Estimated by a model fitted to DFT

- Ta2AlC(0001)/LuPd(100): ML-r2SCAN+rVV10 separation work 3.84 J m⁻²
- ZrSe2(0001)/RuSb2(110): ML-r2SCAN+rVV10 separation work 0.36 J m⁻²
- Nb2Se(001)/SrWO4(101): ML-r2SCAN+rVV10 (remark: this method failed a lab check: work of separation) separation work 0.74 J m⁻²
- MoB(001)/FeAl3Si2(100): ML-r2SCAN+rVV10 separation work 3.1 J m⁻²
- Cmcm CaTi2O4(010) on P42/mnm ZnF2(110): ML-r2SCAN+rVV10 (remark: this method failed a lab check: work of separation) separation work 1.5 J m⁻²
- ScAl3(110)/TlBiS2(10-14): ML-r2SCAN+rVV10 (remark: this method failed a lab check: work of separation) separation work 1.67 J m⁻²
- Cr(111)/Nb3Pt(111): ML-r2SCAN+rVV10 separation work 4.43 J m⁻²
- I4/mmm In(001) on I4122 CdAs2(100): ML-r2SCAN+rVV10 (remark: this method failed a lab check: work of separation) separation work 0.96 J m⁻²
- Pm-3n Mo3Ga(111) on Im-3m Fe(110): ML-r2SCAN+rVV10 separation work 4.61 J m⁻²
- TaSi2(10-10)/Ni3C(10-14): ML-r2SCAN+rVV10 separation work 5.48 J m⁻²
- P63/mmc Hf(0001) on P63/mmc C(0001): ML-r2SCAN+rVV10 separation work 1.42 J m⁻²
- Pt2B(10-10)/Ti3AlN(111): ML-r2SCAN+rVV10 separation work 4.86 J m⁻²
- MoGe2(100)/LaCd(110): ML-r2SCAN+rVV10 separation work 2.52 J m⁻²
- NbC(100)/rhombohedral BaTiO3(11-20): ML-r2SCAN+rVV10 (remark: this method failed a lab check: work of separation) separation work 0.96 J m⁻²
- VIr3(100)/Nb3Te4(10-10): ML-r2SCAN+rVV10 separation work 2.61 J m⁻²
- P63/mmc MnSb(10-10) on Pca21 HfO2(110): ML-r2SCAN+rVV10 (remark: this method failed a lab check: work of separation) separation work 0.85 J m⁻²
- P63/mcm Zr5Al3C(0001) on R-3m Ge4As2Te7(0001): ML-r2SCAN+rVV10 (remark: this method failed a lab check: work of separation) separation work 2.44 J m⁻²
- Ta4AlC3(0001)/Pt3Ge(211): ML-r2SCAN+rVV10 separation work 4.98 J m⁻²
- Ag2SeO4(011)/Ba2ZrS4(001): ML-r2SCAN+rVV10 separation work 0.95 J m⁻²
- R-3c AlF3(0001) on P-3m1 CaMg2Sb2(0001): ML-r2SCAN+rVV10 separation work 1.2 J m⁻²
- Ir3Si4(100)/YP(100): ML-r2SCAN+rVV10 separation work 1.49 J m⁻²
- Mo3Si(110)/ZrRh3(110): ML-r2SCAN+rVV10 separation work 5.65 J m⁻²
- monoclinic MoO2(010)/Pt(110): ML-r2SCAN+rVV10 separation work 1.7 J m⁻²
- NiAl(110) on Bi2O3(−101) (bismite structure): ML-r2SCAN+rVV10 (remark: this method failed a lab check: a work of adhesion's change between two substrates) ideal work of separation (W_sep) 1.06 J m⁻²
- P21/c Pd7Se2(10-1) on Im-3m Cr(100): ML-r2SCAN+rVV10 separation work 3.4 J m⁻²
- ScAl3(100)/Co2MnGa(100): ML-r2SCAN+rVV10 separation work 5.18 J m⁻²
- BiSe2(100)/InGaP2(001) [zincblende (100)]: ML-r2SCAN+rVV10 separation work 0.86 J m⁻²
- TaRu(101)/Ni(111): ML-r2SCAN+rVV10 separation work 4.91 J m⁻²
- TmTl(100)/TaNi2(110): ML-r2SCAN+rVV10 separation work 3.34 J m⁻²
- Cr3Si(100)/RuO2(101): ML-r2SCAN+rVV10 separation work 3.93 J m⁻²
- TaAs(001)/PrMg2(110): ML-r2SCAN+rVV10 separation work 2.9 J m⁻²
- WN(10-10)/KAuO2(011): ML-r2SCAN+rVV10 (remark: this method failed a lab check: work of separation) separation work 0.95 J m⁻²